Surrogate-model predictions

When Sn on Hf's site next to interstitial Ni in monoclinic HfO2 is calculated with estimated HSE06, the energy lowering upon pairing, Sn_Hf(0) + Ni_i(+2) → Sn_Hf–Ni_i(+2) is 0.18 eV.
When a nearest-neighbor pair of a Mn atom occupying a Ga site and a Mn_Ga substitution in 3C-GaP is calculated with surrogate HSE06, the binding energy (positive if they attract) (Fermi level at the valence band's top) is 0.36 eV.
We ran estimated HSE06 on the Ti-on-Ga substitution in the first coordination shell of W occupying one Ga site in wurtzite GaN and found that its binding energy of the pair in charge state +4 is -1.35 eV.
We ran ML-HSE06 on one Sc atom in place of a host Al atom as a nearest neighbour of Te at a site normally held by N in wurtzite AlN and found that its fixed-charge binding energy (q = +2) is 0.43 eV.
When a complex of Mg in place of one Ge atom and Sn in place of one Ge atom in germanium is calculated with surrogate HSE06, the binding energy (positive if they attract) (Mg_Ge(-2) + Sn_Ge(0) → Mg_Ge–Sn_Ge(-2)) is -0.1 eV.
When Na on Ga's site next to interstitial N in CuAu-type InGaAs2 (an ordered alloy) is calculated with ML-estimated HSE06, the binding energy (positive if they attract) (between neutral defects) is 1.22 eV.
When titanium at a zirconium site beside substitutional calcium on the zirconium sublattice in HfZrO4 (Pc) (an ordered alloy) is calculated with estimated HSE06, the binding energy (positive if they attract) (Ca_Zr(-2) + Ti_Zr(0) → Ca_Zr–Ti_Zr(-2)) is 0.23 eV.
When one O atom in an interstitial position directly beside the Ga monovacancy in beta-Ga2O3 (C2/m) is calculated with ML-HSE06, the binding energy (positive if they attract) (v_Ga(-1) + O_i(+1) → v_Ga–O_i(0)) is 2.28 eV.
We ran ML-estimated HSE06 on the Ta_In-Y_In complex in zinc-blende InP and found that its pair binding energy (Ta_In(+2) + Y_In(0) → Ta_In–Y_In(+2)) is 0.04 eV.
When the Li_Si-Sn_Si pair in α-quartz SiO2 is calculated with ML-predicted HSE06, the pair binding energy for a Fermi level at the valence band's top is 1.24 eV.
We ran ML-predicted HSE06 on zirconium at an aluminum site paired with interstitial lithium in theta-Al2O3 (C2/m) and found that its stabilization energy of the pair in Zr_Al(-1) + Li_i(+1) → Zr_Al–Li_i(0) is 1.17 eV.
We ran ML-predicted HSE06 on O substituting for S paired with one Mg atom in place of a host Mo atom at nearest-neighbour distance in 2H-MoS2 (P63/mmc) and found that its binding energy of the -1 complex is 0.74 eV.
When the O_N substitutional defect paired with the W_B substitutional defect at nearest-neighbour distance in hexagonal BN is calculated with ML-estimated HSE06, the binding energy of the pair in charge state +1 is 1.4 eV.
When a single Na interstitial with In at a site normally held by Zr as its nearest neighbour in monoclinic ZrO2 is calculated with ML-predicted HSE06, the binding energy (positive if they attract) (In_Zr(0) + Na_i(+1) → In_Zr–Na_i(+1)) is 0.27 eV.
When the Se_i defect paired with the Se_i defect at nearest-neighbour distance in sphalerite ZnSe is calculated with ML-predicted HSE06, the neutral complex dissociation energy is 0.5 eV.
We ran estimated HSE06 on the Sb-on-C substitution and Mg occupying one C site on neighbouring sites in diamond (C) and found that its binding energy (positive if they attract) (Mg_C(0) + Sb_C(+1) → Mg_C–Sb_C(+1)) is 4.33 eV.